Estimated by a model fitted to DFT

Task: estimate the estimated r2SCAN+rVV10 result for LaRh(010)/Cs2PtCl6(110) (remark: this method failed a lab check: work of separation).
Answer: work per unit area to separate the interface into two free surfaces 1.3 J/m^2

Q: What does estimated r2SCAN+rVV10 give for InS(101)/BaTe2(101)?
A: The work per unit area to separate the interface into two free surfaces is 0.61 J/m^2.

Task: estimate the estimated r2SCAN+rVV10 result for MgF2(110)/ScNiBi(110).
Answer: work per unit area to separate the interface into two free surfaces 1.07 J/m^2

Task: estimate the estimated r2SCAN+rVV10 result for Ta2B(211)/BaNb4O6(001).
Answer: work per unit area to separate the interface into two free surfaces 2.22 J/m^2

Task: estimate the estimated r2SCAN+rVV10 result for TbZn(100)/Ba2MgWO6(100) (remark: this method failed a lab check: work of separation).
Answer: work per unit area to separate the interface into two free surfaces 2.63 J/m^2

Q: What does estimated r2SCAN+rVV10 give for PtCoO2(01-12)/Pd(100)?
A: The work per unit area to separate the interface into two free surfaces is 2.42 J/m^2.

Task: estimate the estimated r2SCAN+rVV10 result for BeS(111)B/rhombohedral InSe(0001).
Answer: work per unit area to separate the interface into two free surfaces 0.39 J/m^2

Q: What does estimated r2SCAN+rVV10 give for V5Si3(100)/Co2B(101)?
A: The work per unit area to separate the interface into two free surfaces is 4.89 J/m^2.

Task: estimate the estimated r2SCAN+rVV10 result for Zr3AlN(010)/CaZn2P2(0001) (remark: this method failed a lab check: work of separation).
Answer: work per unit area to separate the interface into two free surfaces 2.64 J/m^2

Q: What does estimated r2SCAN+rVV10 give for a Pb(001)/Co-ended CoSi(111) stack (remark: this method has passed no lab check, and failed one on pairs that react)?
A: The reversible work per unit area to separate the interface into two free surfaces is 1.56 J/m^2.

Task: estimate the estimated r2SCAN+rVV10 result for P6/mmm VB2(10-11) on Fd-3m ZnGa2O4(110) (remark: this method failed a lab check: work of separation).
Answer: work per unit area to separate the interface into two free surfaces 1.54 J/m^2

Q: What does estimated r2SCAN+rVV10 give for Pa-3 PdAs2(100) on P4/mmm NbRu(101)?
A: The work per unit area to separate the interface into two free surfaces is 3.2 J/m^2.

Task: estimate the estimated r2SCAN+rVV10 result for a CuAu(101)/Mo-ended SrMoO3(001) stack (remark: this method has passed no lab check, and failed one on pairs that react).
Answer: reversible work per unit area to separate the interface into two free surfaces 1.67 J/m^2

Task: estimate the estimated r2SCAN+rVV10 result for Ccce AuSn4(001) on Cmcm CsCuO(110) (remark: this method failed a lab check: work of separation).
Answer: work per unit area to separate the interface into two free surfaces 0.41 J/m^2

Q: What does estimated r2SCAN+rVV10 give for LaCd(100)/Ir2Si(001)?
A: The work per unit area to separate the interface into two free surfaces is 3.98 J/m^2.

Task: estimate the estimated r2SCAN+rVV10 result for BaNb4O6(100)/VB(111).
Answer: work per unit area to separate the interface into two free surfaces 3.44 J/m^2

Q: What does estimated r2SCAN+rVV10 give for Pm-3m BaSnO3(110) on R-3m RbDyS2(10-14)?
A: The work per unit area to separate the interface into two free surfaces is 0.96 J/m^2.

Task: estimate the estimated r2SCAN+rVV10 result for BaGeO3(001)/MgO(100).
Answer: work per unit area to separate the interface into two free surfaces 0.74 J/m^2

Q: What does estimated r2SCAN+rVV10 give for PrMg(111)/ScPt3(111)?
A: The work per unit area to separate the interface into two free surfaces is 3.32 J/m^2.

Task: estimate the estimated r2SCAN+rVV10 result for R-3 Mo3Te4(10-11) on Pnma Sr3SiO(010) (remark: this method failed a lab check: work of separation).
Answer: work per unit area to separate the interface into two free surfaces 1.64 J/m^2

Q: What does estimated r2SCAN+rVV10 give for Pm-3m HfRu(100) on Aea2 Si2CN4(100) (remark: this method failed a lab check: work of separation)?
A: The work per unit area to separate the interface into two free surfaces is 2.68 J/m^2.

Task: estimate the estimated r2SCAN+rVV10 result for YSe(100)/LaGa2(10-12).
Answer: work per unit area to separate the interface into two free surfaces 1.11 J/m^2

Task: estimate the estimated r2SCAN+rVV10 result for R-3m NaHF2(11-20) on P42/nmc ZrO2(100).
Answer: work per unit area to separate the interface into two free surfaces 1.18 J/m^2

Task: estimate the estimated r2SCAN+rVV10 result for Pt(100)/BaCu2Se2(101) (remark: this method failed a lab check: work of separation).
Answer: work per unit area to separate the interface into two free surfaces 2.46 J/m^2

Task: estimate the estimated r2SCAN+rVV10 result for NbRu(111)/In(001).
Answer: work per unit area to separate the interface into two free surfaces 3.13 J/m^2

Q: What does estimated r2SCAN+rVV10 give for ScF3(110)/SmSI(0001)?
A: The work per unit area to separate the interface into two free surfaces is 0.2 J/m^2.

Task: estimate the estimated r2SCAN+rVV10 result for P42/mnm V8N(100) on R-3m PdCoO2(01-12).
Answer: work per unit area to separate the interface into two free surfaces 4.37 J/m^2

Task: estimate the estimated r2SCAN+rVV10 result for CoGa(110)/VNi3(112).
Answer: work per unit area to separate the interface into two free surfaces 4.33 J/m^2

Q: What does estimated r2SCAN+rVV10 give for Fd-3m MgCu2(100) on Pna21 BeSiN2(010) (remark: this method failed a lab check: work of separation)?
A: The work per unit area to separate the interface into two free surfaces is 2.25 J/m^2.

Task: estimate the estimated r2SCAN+rVV10 result for KI(100)/Ge2As2Te5(0001).
Answer: work per unit area to separate the interface into two free surfaces 0.24 J/m^2

Q: What does estimated r2SCAN+rVV10 give for YH2(110)/Gd3GaO6(110) (remark: this method failed a lab check: work of separation)?
A: The work per unit area to separate the interface into two free surfaces is 1.71 J/m^2.

Task: estimate the estimated r2SCAN+rVV10 result for Ni3Se2(01-12)/BaSnO3(110) (remark: this method failed a lab check: work of separation).
Answer: work per unit area to separate the interface into two free surfaces 1.2 J/m^2